Estimated by a model fitted to DFT

Within ML-r2SCAN+rVV10, I41/amd Mg2NF(001) on Fm-3m NaI(100) is found to have a work of separation W_sep of 0.3 J m⁻².

orthorhombic Cu2GeTe3(010) deposited on orthorhombic BaAg2(011) was studied in ML-r2SCAN+rVV10, where its work of separation W_sep equals 1.3 J m⁻².

the HfN(001)–Ni(111) interface was studied in ML-r2SCAN+rVV10 (remark: this method has passed no lab check, and failed one on pairs that react), where its work of separation W_sep equals 3.7 J m⁻².

cubic NaCl(110) deposited on cubic Cu3VS4(110) was studied in ML-r2SCAN+rVV10, where its work of separation W_sep equals 0.7 J m⁻².

orthorhombic TiGe2(111) deposited on orthorhombic BaH2(100) was studied in ML-r2SCAN+rVV10 (remark: this method failed a lab check: work of separation), where its work of separation W_sep equals 1 J m⁻².

the β-gallia-structured Al2O3(100)–Ca(001) interface was studied in ML-r2SCAN+rVV10 (remark: this method failed a lab check: a work of adhesion's change between two substrates), where its work of separation W_sep equals 0.4 J m⁻².

hexagonal Zr(10-11) deposited on rock-salt InTe(111) was studied in ML-r2SCAN+rVV10, where its work of separation W_sep equals 2.4 J m⁻².

Within ML-r2SCAN+rVV10, orthorhombic Cu2SnTe3(010) deposited on tetragonal CuAlS2(110) (remark: this method failed a lab check: work of separation) is found to have a work of separation W_sep of 0.4 J m⁻².